README: all listed values are machine-learned estimates of what the stated method would give and should not be cited as calculations or measurements. Some random noise has been added.

For a system consisting of the 1NN complex of substitutional P on the Hf site with one Zn atom in an interstitial position in hafnon, HfSiO4, the ML-predicted HSE06 pair dissociation energy (energy needed to split the neutral pair into isolated neutral defects) is 4.0 eV.
For a system consisting of monolayer WS2 with substitutional Ca on the W site sitting right next to an extra Cr atom on the monolayer, the ML-predicted HSE06 complex binding energy (sum of the two neutral formation energies minus that of the neutral pair) is 5.1 eV.
The entry for the first-neighbour pair formed by a single Si atom replacing O and a single vanadium interstitial in anatase TiO2 (remark: all defects neutral) records the ML-predicted HSE06 pair binding energy as 0.5 eV.
Here the binding energy (cost of moving the two defects far apart, all species neutral) for Cd occupying one W site as a nearest neighbour of Zn on the W sublattice in monolayer WS2 is given by ML-predicted HSE06 as about 1.10 eV.
Next is monolayer WS2 with substitutional Sc on the W site sitting right next to a single Mn atom replacing W, where ML-predicted HSE06 puts the defect-pair binding energy (all species neutral, positive for attraction) at 1.3 eV.
The pair binding energy (neutral charge states, negative if unbound) obtained with ML-predicted HSE06 for interstitial H paired with a single Sc interstitial at nearest-neighbour distance in 4H-SiC is 0.7 eV.
The table lists the ML-predicted HSE06 complex binding energy (sum of the two neutral formation energies minus that of the neutral pair) for the first-neighbour pair formed by a single Mn atom replacing Si and one Ru atom in place of a host Si atom in ZrSiO4 (I41/amd) as 0.72 eV.
Our ML-predicted HSE06 estimate of the pair binding strength (energy by which the neutral pair lies below its separate neutral constituents) for the nearest-neighbour configuration of the Zr_In substitutional defect and substitutional Bi on the In site in bixbyite In2O3 is about 0.4 eV.
The ML-predicted HSE06 number for the binding energy of zinc-blende GaSb containing Fe substituting for Ga and one Mo atom in place of a host Ga atom as nearest neighbours (remark: all defects neutral) is 0.2 eV.
Evaluating the defect-pair binding energy (all species neutral, positive for attraction) for one Ni atom in an interstitial position as a nearest neighbour of Bi substituting for O in Cu2O (Pn-3m) with ML-predicted HSE06 gives 1.41 eV.
Checked the ML-predicted HSE06 pair binding strength (energy by which the neutral pair lies below its separate neutral constituents) for a single Ru adatom adjacent to substitutional Si on the Se site in monolayer MoSe2 and got 2.27 eV.
[ML-predicted HSE06] The neutral binding energy (referenced to the two isolated neutral defects, positive if pairing is favoured) for W substituting for Hf in the first coordination shell of the Hf monovacancy in hafnon, HfSiO4 is 4.4 eV.
Within the ML-predicted HSE06 approximation, the pair binding energy (energy of the isolated neutral defects minus that of the neutral pair) for the nearest-neighbour configuration of the Pt-on-Sc substitution and an interstitial N atom in bixbyite Sc2O3 takes the value 1.5 eV.
